Estimated by a model fitted to DFT

## film of cubic HoRh(110) on orthorhombic Cu3Al(100)
estimated r2SCAN+rVV10 results
work of separation: 2.91 J/m²

## Pm-3m TiRe(110) on I-42d AgInSe2(110)
estimated r2SCAN+rVV10 results
remark: this method failed a lab check: work of separation
work of separation: 2.43 J/m²

## film of trigonal BaZnO2(0001) on SiC(111)A [F-43m]
estimated r2SCAN+rVV10 results
work of separation: 3.2 J/m²

## Pm-3m TiIr3(111) on Fd-3m LaRh2(111)
estimated r2SCAN+rVV10 results
work of separation: 3.8 J/m²

## Pnnm Pd2B(110) on P6/mmm TaB2(0001)
estimated r2SCAN+rVV10 results
work of separation: 3.83 J/m²

## film of cubic DyH2(110) on cubic InP(110)
estimated r2SCAN+rVV10 results
remark: this method failed a lab check: work of separation
work of separation: 1.24 J/m²

## film of triclinic HfZrO4(001) [baddeleyite (001)] on tetragonal TlAlF4(001)
estimated r2SCAN+rVV10 results
work of separation: 0.45 J/m²

## film of orthorhombic Y4C5(110) on tetragonal RuO2(110)
estimated r2SCAN+rVV10 results
work of separation: 2.97 J/m²